All values below are estimates from a machine-learned model of what the named method would give, not calculations or measurements. Some random noise has been added.

Density functional theory with ML-r2SCAN+rVV10 puts the relaxed separation work for the Cd(0001)/B-terminated ScB2(11-21) junction incorporating 6.0 atoms/nm² of Cl (remark: this method has passed no lab check, and failed one on pairs that react) at about 0.4 J/m².
The ML-HSE06 result for the complex binding energy (sum of the two neutral formation energies minus that of the neutral pair) of Si on the Se sublattice with In substituting for W as its nearest neighbour in 1L-WSe2 is about 0.53 eV.
For the complex formed by Ti at an interstitial site and Ga-site B in gallium antimonide-I, the binding energy (positive if they attract) (between neutral defects) expected from ML-HSE06 is 0.72 eV.
According to ML-HSE06, the binding energy for neutral pair from neutral constituents (> 0 is attractive) for interstitial Ni next to interstitial Pt in diamond cubic Si (Fd-3m) equals 1.24 eV.
Property: binding energy of the complex (energy released on pairing) for neutral defects; system: Zrᵢ-Znᵢ in AlN; ML-HSE06 value: about 0.4 eV.
Next is the complex formed by Hf in an interstitial position and a substitutional N atom (Hfᵢ–N_Ge) in α-Ge, where ML-HSE06 puts the Eb for neutral defects (energy released on pairing) at about 2.9 eV.
What does ML-r²SCAN give for the work of separation (relaxed, with the impurity staying on whichever surface gives the lower energy) of Cu(001) bonded to V-terminated V2AlC(0001) with 2.0e14 atoms/cm² of S in between (remark: not checked against measurements)? about 2.8 J/m².
